- VS2 contact to SnS monolayer: ML-r²SCAN+rVV10 with HSE06 band edges (remark: this method failed a lab check) electron barrier 1.8 eV
- VSe2 contact to ZrS3 monolayer: ML-r²SCAN+rVV10 with HSE06 band edges (remark: this method failed a lab check) electron barrier 0.5 eV
- MoSi2(110) contact to GaTe monolayer: ML-r²SCAN+rVV10 with HSE06 band edges (remark: this method failed a lab check) electron barrier 0.5 eV
- PtTe contact to SnSe2 monolayer: ML-r²SCAN+rVV10 with HSE06 band edges (remark: this method failed a lab check) electron barrier 0.2 eV
- monolayer PbI2 on NbN(100): ML-r²SCAN+rVV10 with HSE06 band edges (remark: this method failed a lab check) electron barrier 0.1 eV
- Cu(111) contact to WSSe monolayer (Se side down): ML-r²SCAN+rVV10 with HSE06 band edges (remark: this method failed a lab check) electron barrier 0.8 eV
- monolayer α-In2Se3 (octahedral In down) on ZrTe2: ML-r²SCAN+rVV10 with HSE06 band edges (remark: this method failed a lab check) electron barrier -0.1 eV
- NbSe2 contact to PdSe2 monolayer: ML-r²SCAN+rVV10 with HSE06 band edges (remark: this method failed a lab check) electron barrier 1.7 eV
- Cd(0001) contact to arsenene monolayer: ML-r²SCAN+rVV10 with HSE06 band edges (remark: this method failed a lab check) electron barrier 0.5 eV
- Ru(10-11) contact to SnS monolayer: ML-r²SCAN+rVV10 with HSE06 band edges (remark: this method failed a lab check) electron barrier 0.7 eV
- Ru(0001) contact to SnS monolayer: ML-r²SCAN+rVV10 with HSE06 band edges (remark: this method failed a lab check) electron barrier 0.8 eV
- Ti(0001) contact to Bi2Te3 monolayer: ML-r²SCAN+rVV10 with HSE06 band edges (remark: this method failed a lab check) electron barrier -0.6 eV
- Mo(110) contact to MoSe2 monolayer: ML-r²SCAN+rVV10 with HSE06 band edges (remark: this method failed a lab check) electron barrier 0.8 eV
- VTe2 contact to MoSSe monolayer (S side down): ML-r²SCAN+rVV10 with HSE06 band edges (remark: this method failed a lab check) electron barrier 0.5 eV
- monolayer TiS3 on TaC(100): ML-r²SCAN+rVV10 with HSE06 band edges (remark: this method failed a lab check) electron barrier 0.1 eV
- ZrSiTe contact to GaSe monolayer: ML-r²SCAN+rVV10 with HSE06 band edges (remark: this method failed a lab check) electron barrier 1.6 eV